Estimated by a model fitted to DFT

## SiC (P63mc), interstitial Ni diffusion, 4H, charge +2
ML-r2SCAN results
kinetic barrier to long-range diffusion: 2.18 eV

## m-HfO2, Sn on the Hf sublattice and the Be-on-Hf substitution side by side
surrogate HSE06 results
complex binding energy for total charge -4: -0.16 eV